Properties predicted by machine learning (not calculations).

We ran ML-r²SCAN on amorphous Y33Sb18Se33Te16 (remark: a learned potential made the glass) and found that its ε_s is 24.4.
We ran ML-r²SCAN on amorphous Sb48Ge10Se42 (remark: a learned potential made the glass) and found that its ε_s is 29.8.
We ran ML-r²SCAN on amorphous Co72Te28 oxide (remark: a learned potential made the glass) and found that its ε_s is 14.6.
We ran ML-r²SCAN on 60.5SiO2·16.3Al2O3·23.3SrO glass (remark: a learned potential made the glass) and found that its ε_s is 6.76.